Estimates, from a fitted model

# ML-estimated band-gap energy [electron-volts]
CsTeCl₃, 2.3
Sr0.3Eu0.7Al2S4 [Cccm], 3.0
Hf₀.₇Si₀.₃Se₂, 1.2
Sb₂Se₀.₉S₂.₁, 1.4
EuCd₀.₂Mg₁.₈Sb₂, 0.76
TeI2, 1.5
Y2ZrS5, 1.7
Cs₂Hg₃H₂Br₇.₅₂N₀.₄₈O, 2.9